Output of a DFT surrogate for materials that may not exist

ML-r2SCAN with HSE06 band edges predicts that Li replacing Sr in SrSc₂S₄ in Pnma (remark: further charges may be stable) has an acceptor ionization energy (0/-) of 0.09 eV.